Surrogate-model predictions

crystal; symmetry; system; theory; remark; result
monoclinic HfO2; P21/c; Li at an interstitial site directly beside an interstitial Ni atom; ML-HSE06; shallow levels aren't counted; +1/0 thermodynamic level (from VBM) 5.01 eV
wurtzite AlN; -; extra, interstitial Li atom paired with interstitial Li; ML-HSE06; shallow levels aren't counted; position of the +2/0 level above the VBM 4.59 eV
bulk 2H-WSe2; -; extra, interstitial F atom beside substitutional Mo on the W sublattice; ML-HSE06; -; binding energy (positive if they attract) (Fermi level at the valence band's top) -0.08 eV
h-BN; -; complex of Fe on the B site and a vacant B site; ML-HSE06; -; complex binding energy, Fe_B(-1) + v_B(-2) → Fe_B–v_B(-3) 0.95 eV
ZnS; F-43m; Br interstitial with charge -1, zinc-blende; ML-r2SCAN; -; migration enthalpy 0.6 eV
Cu2O; Pn-3m; nearest-neighbour configuration of Hf on the Cu sublattice and Be at a site normally held by Cu; estimated HSE06; -; binding energy evaluated at mid-gap -0.23 eV
wurtzite GaN; -; Zn-on-Ga substitution paired with the Y-on-Ga substitution at nearest-neighbour distance; ML-predicted HSE06; shallow levels aren't counted; transition level above valence band (0/-1) 0.4 eV
SiC; -; Sr_C bound to a nearest-neighbour C vacancy with charge +2, 4H; ML-HSE06; -; long-range migration barrier 4.95 eV